Machine-learning estimates, not calculations

[ML-predicted r²SCAN+rVV10] Cmcm SrSn(010) on Im-3m Li(110): work of separation = 0.73 J m⁻²
[ML-predicted r²SCAN+rVV10] ThN(100) grown on MgGeP2(100) (remark: this method failed a lab check: work of separation): work of separation = 1.83 J m⁻²
[ML-predicted r²SCAN+rVV10] Ti5Si4(100) grown on Nd2O2S(0001) (remark: this method failed a lab check: work of separation): work of separation = 1.77 J m⁻²
[ML-predicted r²SCAN+rVV10] BiOCl(001) grown on RbBr(100): work of separation = 0.17 J m⁻²